Surrogate-model predictions

P4/mmm MnIr(112) on Pm-3m NbIr3(110) by ML-estimated r²SCAN+rVV10 => work of separation 6.2 J/m^2
Pt₂Si(101)/BaBr₂(100) junction by ML-estimated r²SCAN+rVV10 (remark: this method failed a lab check: work of separation) => work of separation 0.53 J/m^2
Sb₂S₃(100)/Bi₂S₃(100) junction by ML-estimated r²SCAN+rVV10 => work of separation 0.5 J/m^2
TaGe₂(10-11)/KDyS₂(0001) junction by ML-estimated r²SCAN+rVV10 (remark: this method failed a lab check: work of separation) => work of separation 0.34 J/m^2
Sc(0001) coating on TiC(110) by ML-estimated r²SCAN+rVV10 (remark: this method has passed no lab check, and failed one on pairs that react) => work of separation 4.68 J/m^2
Fm-3m Ag(100) on Fd-3m HfW2(111) by ML-estimated r²SCAN+rVV10 => work of separation 3.17 J/m^2
Ga(010) coating on ReB₂(11−20) by ML-estimated r²SCAN+rVV10 (remark: this method has passed no lab check, and failed one on pairs that react) => work of separation 3.13 J/m^2
P42/mnm MgH2(101) on P-3m1 CaCd2P2(10-11) by ML-estimated r²SCAN+rVV10 => work of separation 0.57 J/m^2
TmTl(111)/Hf₂Ge(112) junction by ML-estimated r²SCAN+rVV10 => work of separation 2.94 J/m^2
Pm-3m YZn(100) on Pnma Ca2Si(011) by ML-estimated r²SCAN+rVV10 (remark: this method failed a lab check: work of separation) => work of separation 1.64 J/m^2
Pnma IrGe(001) on R-3m SrSn2As2(0001) by ML-estimated r²SCAN+rVV10 => work of separation 1.24 J/m^2
Mo(110)/Cu₃NbS₄(110) junction by ML-estimated r²SCAN+rVV10 (remark: this method failed a lab check: work of separation) => work of separation 2.09 J/m^2